These calculated values have been blurred a little, so none is exact.

Note on a Ge dopant on a La site adjacent to a Ge dopant on a La site in hexagonal lanthanum sesquioxide (P-3m1) (remark: some electrons of Ge_La–Ge_La(-4) may be the host's own; Ge_La–Ge_La(-4) may not be converged; the host may rearrange around Ge_La–Ge_La(-4)): transition level ε(2−/4−) measured from the VBM with approximate HSE is 4.43 eV.
At the approximate HSE level, the transition level ε(0/2−) measured from the VBM for Ge on Zr's site next to Ti on Zr's site in monoclinic ZrO2 (P21/c) is about 4.0 eV.
Note that the approximate PBE0 transition level ε(1+/0) measured from the VBM for Al on Si's site next to Hf on Si's site in α-quartz SiO2 (P3221) (remark: the host may rearrange around Al_Si–Hf_Si(+1)) is about 0.5 eV.
Going by approximate HSE, the transition level ε(3+/1+) measured from the VBM for a N dopant on an O site in magnesium monoxide should be about 0.2 eV.
Checked the approximate HSE transition level ε(6+/4+) measured from the VBM for a S dopant on an O site adjacent to a S dopant on an O site in m-hafnium(IV) oxide (remark: S_O–S_O(+6) may not be converged; the host may rearrange around S_O–S_O(+6); a level of S_O–S_O may be missing) and got 1.27 eV.
For a S dopant on a P site adjacent to an interstitial H atom in indium monophosphide, the approximate r²SCAN transition level ε(2+/0) measured from the VBM is about 0.83 eV.
Question: For the Si vacancy in 4H-carborundum (remark: v_Si can rearrange into a lower defect), what is the transition level ε(2−/3−) measured from the VBM in approximate r²SCAN? Answer: about 2.45 eV.
Going by approximate r²SCAN, the transition level ε(1−/2−) measured from the VBM for Na on Ca's site next to a vacancy of F in CaF2 (Fm-3m) should be about 8.76 eV.
